Machine-learning estimates, not calculations

Q: What does ML-predicted r²SCAN+rVV10 give for cubic ScPd3(110) on tetragonal SrCu2O2(100) (remark: this method failed a lab check: work of separation)?
A: The interfacial work of separation is 2 J/m2.

Task: estimate the ML-predicted r²SCAN+rVV10 result for Fd-3m ZrMo2(110) on P31c Si3N4(10-10) (remark: this method failed a lab check: work of separation).
Answer: interfacial work of separation 3.8 J/m2

Task: estimate the ML-predicted r²SCAN+rVV10 result for P-6m2 TaN(10-10) on Pbcm CaNb2O4(100) (remark: this method failed a lab check: work of separation).
Answer: interfacial work of separation 2.2 J/m2

Q: What does ML-predicted r²SCAN+rVV10 give for hcp Lu(10-10) on orthorhombic TiSi(110)?
A: The interfacial work of separation is 2.9 J/m2.